| crystal | functional | valence offset (film less substrate) [eV] |
|---|---|---|
| cubic Rb2O(111) on top of tetragonal Cu2ZnSiTe4(001) | ML-r2SCAN+rVV10 with HSE06 band edges | -0.01 |
| hexagonal MoS2(0001) on top of trigonal CaSb2O6(10-12) | ML-r2SCAN+rVV10 with HSE06 band edges | 2.92 |
| Fm-3m AgBr(110) on Fd-3m Si(100), fit 3 | ML-r2SCAN+rVV10 with HSE06 band edges | -0.95 |
| Fd-3m MgAl2O4(100) on P-4m2 InGaAs2(100) [zincblende (110)] | ML-r2SCAN+rVV10 with HSE06 band edges | -3.94 |